Estimated by a model fitted to DFT

1. monoclinic HfO2 (P21/c), Ta on Hf's site next to Ti on Hf's site: ML-hybrid DFT (HSE06) binding energy Eb for neutral pair from neutral constituents (isolated defects minus complex) 1.16 eV
2. 4H-carborundum, vacancy-assisted diffusion of substitutional zinc on carbon sites, 4- charge state: ML-predicted DFT (r2SCAN) migration barrier 4.07 eV